{"compound": "ScMnIr4", "space_group": "F-43m", "method": "ML-r2SCAN", "mean sound speed [km/s]": 2.83}
{"compound": "Sc1 Ti1 Zn2", "space_group": "P4/mmm", "method": "ML-r2SCAN", "mean sound speed [km/s]": 3.43}
{"compound": "Be1 Co1 Mg3 Mn1 Se7 Sn1", "space_group": "I-4", "method": "ML-r²SCAN+rVV10", "mean sound speed [km/s]": 2.10}
{"compound": "Hf2Mn4Zn3Ga3Ni3", "space_group": "P3m1", "method": "ML-r2SCAN", "mean sound speed [km/s]": 2.88}
{"compound": "Co1 Fe1 Sn2 Ta2 Zn2", "space_group": "P-4m2", "method": "ML-r2SCAN", "mean sound speed [km/s]": 2.64}
{"compound": "Y5RuCr4", "space_group": "P4/mmm", "method": "ML-r2SCAN", "mean sound speed [km/s]": 2.85}
{"compound": "strontium yttrium oxide", "space_group": "Cmcm", "method": "ML-r2SCAN", "mean sound speed [km/s]": 3.91}
{"compound": "Ba2 In6 Sc3", "space_group": "P-6m2", "method": "ML-r2SCAN", "mean sound speed [km/s]": 2.09}
{"compound": "Si1 Tl3", "space_group": "Pmmn", "method": "ML-r2SCAN", "mean sound speed [km/s]": 1.115}
{"compound": "Ga1 O12 Ti6", "space_group": "P-1", "method": "ML-r²SCAN+U", "mean sound speed [km/s]": 4.75}
{"compound": "Cu1 Pt2 Rh3", "space_group": "R-3m", "method": "ML-r2SCAN", "mean sound speed [km/s]": 2.97}
{"compound": "N8 P1 Ti7", "space_group": "Fm-3m", "method": "ML-r2SCAN", "mean sound speed [km/s]": 6.64}
{"compound": "Cr1 Ir1 Sr1", "space_group": "I-42d", "method": "ML-r²SCAN+rVV10", "mean sound speed [km/s]": 2.15}
{"compound": "Ca2 Sc1 Zn16", "space_group": "R3m", "method": "ML-r2SCAN", "mean sound speed [km/s]": 3.12}
{"compound": "Co2 Ru1 Si1", "space_group": "Fm-3m", "method": "ML-r2SCAN", "mean sound speed [km/s]": 3.66}
{"compound": "Ag1 Cu1 Pt2", "space_group": "R3m", "method": "ML-r2SCAN", "mean sound speed [km/s]": 2.29}
{"compound": "Au4 Ga4 La3 Ta1", "space_group": "Imm2", "method": "ML-r²SCAN+rVV10", "mean sound speed [km/s]": 2.05}
{"compound": "Mn8 Mo3 Ti1", "space_group": "Pbam", "method": "ML-r2SCAN", "mean sound speed [km/s]": 3.84}
{"compound": "Bi2 O6 Pa1 Sb1", "space_group": "P2_1/c", "method": "ML-r2SCAN", "mean sound speed [km/s]": 2.17}
{"compound": "Hf2 O2 Pd1 W5", "space_group": "Fmmm", "method": "ML-r2SCAN", "mean sound speed [km/s]": 2.98}
{"compound": "As4 Ca2 In1 La1", "space_group": "P2/m", "method": "ML-r²SCAN+rVV10", "mean sound speed [km/s]": 2.77}
{"compound": "Sc3 Si2 Sr3", "space_group": "Cmcm", "method": "ML-r2SCAN", "mean sound speed [km/s]": 3.03}
{"compound": "Hf4 Sc4 V1", "space_group": "I4/mmm", "method": "ML-r2SCAN", "mean sound speed [km/s]": 2.48}
{"compound": "Nb1 O11 Se2 V1", "space_group": "Cc", "method": "ML-r²SCAN+rVV10", "mean sound speed [km/s]": 3.14}